Estimates for ideal, clean interfaces

tetragonal Ti2N(210) with a delafossite PtCoO2(01-12) overlayer by ML-r2SCAN+rVV10 → work of separation 3.99 J/m²
hexagonal Pt2B(0001) with a tetragonal Sr2Nb5O9(001) overlayer by ML-r2SCAN+rVV10 → work of separation 2.02 J/m²
orthorhombic Ag2SeO4(001) with an orthorhombic InGaN2(100) [wurtzite (11-20)] overlayer by ML-r2SCAN+rVV10 → work of separation 1.13 J/m²
trigonal Ag2F(10-10) with a CrB-type NiB(010) overlayer by ML-r2SCAN+rVV10 → work of separation 1.91 J/m²